Estimates, from a fitted model

# ML-estimated Poisson's ratio; ML-estimated highest phonon frequency [cm⁻¹]; ML-estimated thermal conductivity [W/(m K)]
Al<sub>0.64</sub>Se<sub>0.16</sub>Co<sub>6.32</sub>W<sub>0.88</sub>: 0.29 330 12
GaCu: 0.29 250 69
Y<sub>2</sub>TmNbO<sub>7</sub>: 0.26 870 1.0
Bi<sub>3</sub>Co<sub>5</sub>O<sub>12</sub> (Ia-3d, cubic): 0.29 740 4.1
La1.8Gd0.2C2.566: 0.29 1100 2.5
P6/mmm TbNi6Sn6: 0.28 270 19
Hf<sub>0.1</sub>Ta<sub>0.9</sub>Si<sub>2</sub>: 0.19 420 22
Al<sub>0.8366</sub>Ru<sub>0.0534</sub>B<sub>2</sub>: 0.22 1000 80